ML estimates for possibly hypothetical materials (not calculations):

[ML-r2SCAN with hybrid band edges] Ge channel with a Pr0.8Zr0.2O1.6 dielectric (remark: a learned potential made the glass; this method failed a lab check; 4f levels left out): conduction band offset (insulator minus the semiconductor) = 2.64 eV
[ML-r2SCAN with hybrid band edges, after melting in r2SCAN] amorphous ZrO2 on monolayer WS2 (remark: this method failed a lab check): conduction band offset (insulator minus the semiconductor) = 1.41 eV
[ML-r2SCAN with hybrid band edges] 1L-MoSe2 channel with a LuO1.29Ta0.14 dielectric (remark: a learned potential made the glass; this method failed a lab check): conduction band offset (insulator minus the semiconductor) = 2.66 eV
[ML-r2SCAN with hybrid band edges] 4H-SiC channel with an AlYO3 dielectric (remark: a learned potential made the glass; this method failed a lab check): conduction band offset (insulator minus the semiconductor) = 0.70 eV
[ML-r2SCAN with hybrid band edges] amorphous Ge0.9Lu0.1O1.95 on InAs (remark: a learned potential made the glass; this method failed a lab check): conduction band offset (insulator minus the semiconductor) = 2.20 eV
[ML-r2SCAN with hybrid band edges] GaN channel with a La0.6Zr0.4O1.7 dielectric (remark: a learned potential made the glass; this method failed a lab check): conduction band offset (insulator minus the semiconductor) = 1.72 eV
[ML-r2SCAN with hybrid band edges] InGaP2 channel with a Sn0.6Hf0.4O2 dielectric (remark: a learned potential made the glass; this method failed a lab check): conduction band offset (insulator minus the semiconductor) = -0.15 eV
[ML-r2SCAN with hybrid band edges] amorphous Sn0.6Al0.4O1.8 on GaN (remark: a learned potential made the glass; this method failed a lab check): conduction band offset (insulator minus the semiconductor) = -0.41 eV
[ML-r2SCAN with hybrid band edges] 4H-SiC channel with an Y0.8Hf0.2O1.6 dielectric (remark: a learned potential made the glass; this method failed a lab check): conduction band offset (insulator minus the semiconductor) = 0.10 eV
[ML-r2SCAN with hybrid band edges] InGaAs2 channel with a Ti0.9Lu0.1O1.19N0.51 dielectric (remark: a learned potential made the glass; this method failed a lab check): conduction band offset (insulator minus the semiconductor) = 1.09 eV
[ML-r2SCAN with hybrid band edges] Ge channel with a Zn0.9Si0.1O1.1 dielectric (remark: a learned potential made the glass; this method failed a lab check): conduction band offset (insulator minus the semiconductor) = 0.46 eV
[ML-r2SCAN with hybrid band edges] 4H-SiC channel with a Zn0.7Zr0.3O0.79N0.34 dielectric (remark: a learned potential made the glass; this method failed a lab check): conduction band offset (insulator minus the semiconductor) = -1.06 eV
[ML-r2SCAN with hybrid band edges] SiGe channel with a Ti0.8Hf0.2O2 dielectric (remark: a learned potential made the glass; this method failed a lab check): conduction band offset (insulator minus the semiconductor) = 0.60 eV
[ML-r2SCAN with hybrid band edges] InGaAs2 channel with an Al0.5P0.5O1.45N0.36 dielectric (remark: a learned potential made the glass; this method failed a lab check): conduction band offset (insulator minus the semiconductor) = 4.20 eV
[ML-r2SCAN with hybrid band edges] 1L-WS2 channel with a Mg0.8Sr0.2O dielectric (remark: a learned potential made the glass; this method failed a lab check): conduction band offset (insulator minus the semiconductor) = 2.97 eV
[ML-r2SCAN with hybrid band edges] amorphous Zn0.9Zr0.1O1.1 on 3C-SiC (remark: a learned potential made the glass; this method failed a lab check): conduction band offset (insulator minus the semiconductor) = 0.02 eV